Surrogate-model predictions (not first-principles results)

rhombohedral Li$_2$BeSiTe$_4$ [R3], temperature: 300 by ML-r2SCAN+rVV10 → mean lattice thermal conductivity with one isotope of each element at 300 K by the Boltzmann equation in r2SCAN 5.1 W/(m K)